Machine-learning estimates, not calculations

Q: What does ML-predicted r2SCAN+rVV10 give for Fm-3m Pt(110) on I4/mmm In(001)?
A: The work of separation is 3.7 J m⁻².

Task: estimate the ML-predicted r2SCAN+rVV10 result for the ScPdSb(100) (F-43m)/RbNdSe2(10-14) (R-3m) interface.
Answer: work of separation 1.1 J m⁻²

Q: What does ML-predicted r2SCAN+rVV10 give for the cobalt(10-11) (P63/mmc)/silicon(111) (Fd-3m) interface (remark: this method failed a lab check: work of separation)?
A: The work of separation is 3.6 J m⁻².

Q: What does ML-predicted r2SCAN+rVV10 give for the lanthanum tristannide (110) (Pm-3m)/FeCo(110) (Pm-3m) interface?
A: The work of separation is 2.6 J m⁻².

Q: What does ML-predicted r2SCAN+rVV10 give for the Nb3Pt(111) (Pm-3n)/NbIr(101) (P4/mmm) interface?
A: The work of separation is 4.5 J m⁻².

Task: estimate the ML-predicted r2SCAN+rVV10 result for the TbHg(110) (Pm-3m)/lutetium stannate (110) (Fd-3m) interface (remark: this method failed a lab check: work of separation).
Answer: work of separation 2.7 J m⁻²

Task: estimate the ML-predicted r2SCAN+rVV10 result for the BaMoO3(100) (Pm-3m)/barium trisulfide (100) (P-421m) interface (remark: this method failed a lab check: work of separation).
Answer: work of separation 1.2 J m⁻²

Task: estimate the ML-predicted r2SCAN+rVV10 result for P6/mmm NbAu2(10-10) on R-3c GaF3(01-12) (remark: this method failed a lab check: work of separation).
Answer: work of separation 2.2 J m⁻²

Q: What does ML-predicted r2SCAN+rVV10 give for the VIr3(110) (Pm-3m)/NaScO2(0001) (R-3m) interface (remark: this method failed a lab check: work of separation)?
A: The work of separation is 0.8 J m⁻².

Task: estimate the ML-predicted r2SCAN+rVV10 result for the hafnium diboride (0001) (P6/mmm)/HfRu(100) (Pm-3m) interface.
Answer: work of separation 5.9 J m⁻²

Q: What does ML-predicted r2SCAN+rVV10 give for C2/m CoGe(001) on Fd-3m HfW2(100)?
A: The work of separation is 5 J m⁻².

Q: What does ML-predicted r2SCAN+rVV10 give for the yttrium dihydride (111) (Fm-3m)/Pd3B(001) (Pnma) interface?
A: The work of separation is 2.3 J m⁻².

Q: What does ML-predicted r2SCAN+rVV10 give for the actinium oxybromide (001) (P4/nmm)/BaMg2P2(10-11) (P-3m1) interface?
A: The work of separation is 0.2 J m⁻².

Task: estimate the ML-predicted r2SCAN+rVV10 result for the tungsten(110) (Im-3m)/YCuS2(001) (Pnma) interface (remark: this method failed a lab check: work of separation).
Answer: work of separation 1.7 J m⁻²

Q: What does ML-predicted r2SCAN+rVV10 give for the PtCoO2(0001) (R-3m)/potassium niobate (100) (Amm2) interface (remark: this method failed a lab check: work of separation)?
A: The work of separation is 0.8 J m⁻².

Task: estimate the ML-predicted r2SCAN+rVV10 result for the NdZn(110) (Pm-3m)/ZrIr3(100) (Pm-3m) interface.
Answer: work of separation 4.1 J m⁻²

Q: What does ML-predicted r2SCAN+rVV10 give for the Pt2Ge(10-10) (P-62m)/V3Sb(100) (Pm-3n) interface?
A: The work of separation is 4.3 J m⁻².

Task: estimate the ML-predicted r2SCAN+rVV10 result for the LaRu2(110) (Fd-3m)/Zr3Si(110) (P42/n) interface.
Answer: work of separation 4.3 J m⁻²

Q: What does ML-predicted r2SCAN+rVV10 give for the MnPd(110) (P4/mmm)/NbAu2(10-10) (P6/mmm) interface?
A: The work of separation is 3.7 J m⁻².

Q: What does ML-predicted r2SCAN+rVV10 give for the NdCd(110) (Pm-3m)/thallium bismuth telluride (10-14) (R-3m) interface (remark: this method failed a lab check: work of separation)?
A: The work of separation is 1.5 J m⁻².

Task: estimate the ML-predicted r2SCAN+rVV10 result for I41/amd Mo2N(001) on Fm-3m PbS(110) (remark: this method failed a lab check: work of separation).
Answer: work of separation 1.5 J m⁻²

Task: estimate the ML-predicted r2SCAN+rVV10 result for the SrNbO3(010) (Pnma)/hafnium(0001) (P63/mmc) interface.
Answer: work of separation 2.8 J m⁻²

Q: What does ML-predicted r2SCAN+rVV10 give for the neodymium monoselenide (100) (Fm-3m)/strontium(10-10) (P63/mmc) interface?
A: The work of separation is 0.8 J m⁻².

Task: estimate the ML-predicted r2SCAN+rVV10 result for P63/mmc Hf(0001) on Fm-3m HfN(100).
Answer: work of separation 2.9 J m⁻²

Q: What does ML-predicted r2SCAN+rVV10 give for the dititanium oxide (01-11) (P-3m1)/Zr2InN(0001) (P63/mmc) interface?
A: The work of separation is 3.3 J m⁻².

Task: estimate the ML-predicted r2SCAN+rVV10 result for P63/mcm Sc5Ge3(0001) on Cmcm AgCuS(001) (remark: this method failed a lab check: work of separation).
Answer: work of separation 3 J m⁻²

Q: What does ML-predicted r2SCAN+rVV10 give for the cobalt(0001)/Ta-terminated tantalum diboride (0001) interface (remark: this method has passed no lab check, and failed one on pairs that react)?
A: The work of separation is 5.3 J m⁻².

Q: What does ML-predicted r2SCAN+rVV10 give for P2/c InTaO4(010) on P212121 ZnO2H2(101)?
A: The work of separation is 1 J m⁻².

Task: estimate the ML-predicted r2SCAN+rVV10 result for the iron(110) (Im-3m)/gallium phosphate (0001) (P3121) interface (remark: this method failed a lab check: work of separation).
Answer: work of separation 1.9 J m⁻²

Task: estimate the ML-predicted r2SCAN+rVV10 result for the Ni3Sn4(20-1) (C2/m)/Pt2Te3(0001) (R-3m) interface.
Answer: work of separation 1 J m⁻²

Task: estimate the ML-predicted r2SCAN+rVV10 result for Pnma SrCaSi(100) on P63mc AlN(10-10).
Answer: work of separation 1.6 J m⁻²

Q: What does ML-predicted r2SCAN+rVV10 give for the lithium antimonide (110) (Fm-3m)/YNiBi(110) (F-43m) interface?
A: The work of separation is 1.8 J m⁻².